Compound & Space group & Case & Functional & Remark & Result \\
\hline
tantalum (110)/titanium monosilicide (210) stack & - & - & ML-r2SCAN+rVV10 & this method failed a lab check & separation work 4.04 J m⁻² \\
K2Rb2MgAs2 & R-3m & - & ML-r2SCAN+rVV10 & - & G 6.4 GPa \\
amorphous Ge3Si2 & - & - & ML-r2SCAN & a learned potential made the glass; the modulus is about 15% above a fully relaxed glass's & Young's modulus of elasticity 96 GPa \\
Bi & R-3m, rhombohedral & Ti as a dilute alloying solute & ML-r2SCAN+rVV10 & - & enthalpy of dissolution of the solute from its elemental form 1.36 eV \\
orthorhombic strontium zirconate (010)/lanthanum rhodate (001) stack & - & - & ML-r2SCAN+rVV10 with HSE06 band edges & - & VBO (SrZrO3 relative to LaRhO3) -1.49 eV \\
GaSnTe & R-3m, rhombohedral & neutral Ga vacancy defect (v_Ga), Ga-rich conditions & ML-r2SCAN+rVV10 & - & defect formation energy 1.19 eV \\
Ge2MgSc & P4/mmm, tetragonal & - & ML-r2SCAN & - & incompressibility 75 GPa \\
N3Ta in contact with silica & - & - & ML-r2SCAN & a learned potential made the glass; this method failed a lab check & EWF 4.13 eV \\
AlCd2O6Sb & Fm-3m, cubic & - & ML-HSE06 & - & high-frequency dielectric constant ε_∞ 4.04 \\
amorphous SiO2/HfO2 with an oxide layer of 75% Ag and 25% Sr & - & - & ML-r2SCAN & a learned potential made the glass; this method failed a lab check; the HfO2 is largely crystalline & V_t shift -1.058 V \\
double-layer Sr2CdO2Br2 & - & - & ML-r2SCAN+rVV10 & this method failed a lab check & interfacial work of separation 0.319 J m⁻² \\
Si2(CN2)N2 & Aea2 & S on N's site & ML-r2SCAN with HSE06 band edges & further charges may be stable & ε(+/0) − E_v 2.72 eV \\